The numbers that follow are not calculations or measurements: all are machine-learned estimates of what the specified method would give. Some random noise has been added.

For C on the Si sublattice at the interface that SiGe(110) forms with Sb (arsenic type) (remark: an idealized interface), the surrogate r2SCAN segregation energy (negative when the best interface site is more stable than a site inside the semiconductor) is about -0.7 eV.
For Mn at an interstitial site at the interface of Fe3Si on SiGe(110) (remark: an idealized interface), surrogate r2SCAN gives the interface segregation energy (lowest-energy interface site minus semiconductor bulk site) as about -2.9 eV.
Question: For an interface between Nb5Si3 and Ge(111) containing a single Zr interstitial (remark: an idealized interface), what is the energy of segregation (dopant at the optimal interface site minus dopant in the semiconductor) in surrogate r2SCAN? Answer: -2.62 eV.
Estimated dopant segregation energy (positive if the dopant prefers the semiconductor interior to every interface site) for substitutional Be on the Si site at the Si(001) face beneath a layer of a-SiO2 (remark: an idealized interface; a learned potential made the glass) (surrogate r2SCAN): -1.6 eV.
This section concerns a substitutional Mg atom at the interface that Ge(001) forms with Ag (remark: an idealized interface), whose bulk-to-interface segregation energy in surrogate r2SCAN is -1.3 eV.
For a Mo interstitial defect complexed with a S interstitial defect in zinc blende BN, the surrogate HSE06 binding energy (positive if they attract) (between neutral defects) is about 4.7 eV.
For reference, the surrogate r²SCAN+rVV10 work of separation (relaxed separated slabs minus the joined interface, per unit area, with the impurity on its preferred side) for the TiN(001)/Hf-terminated aluminium diboride-structured HfB2(0001) junction incorporating 0.41 ML of Mg (remark: this method has passed no lab check, and failed one on pairs that react) is 1.6 J/m^2.
We consider B at an interstitial site at the buried interface of TiAl (L10)-covered Si(001) (remark: an idealized interface), for which the surrogate r2SCAN bulk-to-interface segregation energy is -3.8 eV.
As for a vacancy with two P and two B on neighbouring lattice sites in diamond cubic Si, the total binding energy (fully separated minus clustered, neutral charge states throughout) with surrogate HSE06 comes out at 4.75 eV.
Method: surrogate r²SCAN+rVV10; property: relaxed interfacial work of separation; structure: the Ru(0001)/HfO2(-111) (baddeleyite type) boundary decorated with O at a coverage of 0.43 ML (remark: this method failed a lab check: a work of adhesion's change between two substrates); value: 1.3 J/m^2.
The relaxed work of adhesion obtained with surrogate r2SCAN for the Bi(0001)/zircon-structured YVO4(100) junction incorporating 1.3e15 B atoms per square centimetre (remark: not checked against measurements) is 0.2 J/m^2.
